Estimates for ideal, clean interfaces

Calculations on tetragonal NbTe4(100) on top of fcc Al(110) with ML-predicted r²SCAN+rVV10 yield a work of interfacial separation of 0.76 J/m².

With ML-predicted r²SCAN+rVV10, we obtain for P6422 TaSi2(10-10) on Pm-3m Sc3InN(100) a work of interfacial separation of 2.86 J/m².

With ML-predicted r²SCAN+rVV10, we obtain for B2 TbMg(110) on top of kagome CoSn(20-21) a work of interfacial separation of 2.35 J/m².

Calculations on Immm RbO(011) on R-3m CdCl2(0001) with ML-predicted r²SCAN+rVV10 yield a work of interfacial separation of 0.24 J/m².